A fitted model's guesses for known or invented materials

[ML-r2SCAN+rVV10 with HSE06 band edges] Ag(001)/rock salt-type LiCl(001) interface: n-SBH = 3.64 eV
[ML-r2SCAN+rVV10 with HSE06 band edges] Ir(111)/β-YF3-type YF3(111) interface: n-SBH = 4.87 eV
[ML-r2SCAN+rVV10 with HSE06 band edges] CuPd(110)/baryte-type BaSO4(001) interface: n-SBH = 4.41 eV
[ML-r2SCAN+rVV10 with HSE06 band edges] Al(001)/rock salt-type SrO(001) interface: n-SBH = 1.36 eV